Rough figures, taken from calculations and perturbed at random

Task: estimate the approximate HSE06 result for a nearest-neighbor Va_O–Al_Hf pair in baddeleyite-type HfO₂.
Answer: binding energy of the complex (Al_Hf′ + Va_O• -> (Al_Hf-Va_O)×, > 0 is attractive) 0.61 eV

Q: What does approximate HSE06 give for a nearest-neighbor Hᵢ–Hᵢ pair in 4H-SiC (space group P6₃mc, No. 186)?
A: The binding energy of the complex (Hᵢ′ + Hᵢ′ -> (Hᵢ-Hᵢ)′′, > 0 is attractive) is -0.01 eV.

Task: estimate the approximate HSE06 result for Bi on Si's site next to Pt on Si's site in diamond cubic Si (space group Fd-3m).
Answer: binding energy of the complex (neutral pair from neutral constituents, > 0 is attractive) 0.56 eV

Q: What does approximate HSE06 give for a nearest-neighbor Hᵢ–Ga_Al pair in theta-Al₂O₃ (space group C2/m, No. 12)?
A: The binding energy of the complex (neutral pair from neutral constituents, > 0 is attractive) is -0.13 eV.